Estimates for ideal, clean interfaces

hexagonal Be (0001)/hexagonal PbI2 (0001) interface by estimated r²SCAN+rVV10 (remark: this method failed a lab check: work of separation) -> work of separation 0.2 J/m²
R-3m RbNdSe2(0001) on F-43m AlSb(111)A by estimated r²SCAN+rVV10 -> work of separation 0.4 J/m²
Pm-3m YbIn(110) on Pm-3m Cu3Au(111) by estimated r²SCAN+rVV10 -> work of separation 2.6 J/m²
NiAl (110)/anti-CdI2-type Nb2C (01−11) interface by estimated r²SCAN+rVV10 (remark: this method has passed no lab check, and failed one on pairs that react) -> work of separation 3.2 J/m²